ML-r2SCAN+rVV10 predicts that 1L antimonene in contact with NiAl(110) has a Wad (unrelaxed) of 1.08 J m⁻².
ML-r2SCAN+rVV10 predicts that 1L SnSe2 in contact with WSi2(110) has a Wad (unrelaxed) of 2.58 J m⁻².
ML-r2SCAN+rVV10 predicts that 1L PbI2 in contact with VN(100) has a Wad (unrelaxed) of 0.29 J m⁻².
ML-r2SCAN+rVV10 gives 1L arsenene in contact with Cu(110) a Wad (unrelaxed) of 1.26 J m⁻².
ML-r2SCAN+rVV10 gives monolayer MoS2 on Rh(110) a Wad (unrelaxed) of 1.90 J m⁻².
ML-r2SCAN+rVV10 gives 1L ZrNCl in contact with Ti(11-20) a Wad (unrelaxed) of 1.60 J m⁻².
ML-r2SCAN+rVV10 predicts that 1L PtSe2 in contact with In(101) has a Wad (unrelaxed) of 0.56 J m⁻².
ML-r2SCAN+rVV10 predicts that monolayer SnS on Sc(10-10) has a Wad (unrelaxed) of 4.75 J m⁻².
ML-r2SCAN+rVV10 predicts that 1L SnSe2 in contact with Rh(110) has a Wad (unrelaxed) of 4.80 J m⁻².
ML-r2SCAN+rVV10 gives 1L SnSe2 in contact with Ru(11-20) a Wad (unrelaxed) of 6.39 J m⁻².
ML-r2SCAN+rVV10 predicts that monolayer PdS2 on Bi(0001) has a Wad (unrelaxed) of 0.35 J m⁻².
ML-r2SCAN+rVV10 predicts that 1L PdSe2 in contact with Cr(110) has a Wad (unrelaxed) of 4.90 J m⁻².
ML-r2SCAN+rVV10 predicts that monolayer HfS2 on CoSi2(110) has a Wad (unrelaxed) of 0.53 J m⁻².
ML-r2SCAN+rVV10 gives monolayer TiS3 on ZrC(100) a Wad (unrelaxed) of 0.69 J m⁻².
ML-r2SCAN+rVV10 gives monolayer MoSSe (Se side down) on Ta2Se a Wad (unrelaxed) of 0.34 J m⁻².
ML-r2SCAN+rVV10 predicts that 1L SnS2 in contact with Ni(100) has a Wad (unrelaxed) of 5.74 J m⁻².
ML-r2SCAN+rVV10 predicts that 1L PbI2 in contact with Nb2CS2 has a Wad (unrelaxed) of 0.21 J m⁻².
ML-r2SCAN+rVV10 gives 1L PtSe2 in contact with CoSi2(110) a Wad (unrelaxed) of 1.03 J m⁻².
ML-r2SCAN+rVV10 predicts that 1L WSSe (S side down) in contact with Fe(100) has a Wad (unrelaxed) of 1.27 J m⁻².
ML-r2SCAN+rVV10 predicts that 1L h-BN in contact with Pd(100) has a Wad (unrelaxed) of 0.62 J m⁻².
ML-r2SCAN+rVV10 gives 1L SnS2 in contact with TiN(100) a Wad (unrelaxed) of 1.21 J m⁻².
ML-r2SCAN+rVV10 gives 1L WSSe (Se side down) in contact with TiS2 a Wad (unrelaxed) of 0.30 J m⁻².
ML-r2SCAN+rVV10 gives monolayer SnS on Pb(100) a Wad (unrelaxed) of 0.44 J m⁻².
ML-r2SCAN+rVV10 predicts that 1L HfSe2 in contact with PtTe has a Wad (unrelaxed) of 0.29 J m⁻².